Estimates for ideal, clean interfaces

## Zr(10-11) (P6₃/mmc) on a Co₂FeAl(100) (Fm-3m) substrate
surrogate r²SCAN+rVV10 results
interfacial work of separation: 4.94 J/m2

## Hf(0001) coating on orthorhombic perovskite-structured SrSnO₃(001)
surrogate r²SCAN+rVV10 results
remark: this method failed a lab check: a work of adhesion's change between two substrates
interfacial work of separation: 4.68 J/m2

## Mo₂C(010) (Pbcn) on a LuIr₂(111) (Fd-3m) substrate
surrogate r²SCAN+rVV10 results
interfacial work of separation: 4.6 J/m2

## Pd₃S(001) (Cmcm) on a Pd₄Se(001) (P-42₁c) substrate
surrogate r²SCAN+rVV10 results
interfacial work of separation: 2.86 J/m2